Estimated by a model fitted to DFT

* A-type La2O3, Ag_La-Fe_La complex: ML-predicted HSE06 binding energy (positive if they attract) (between neutral defects) 0.54 eV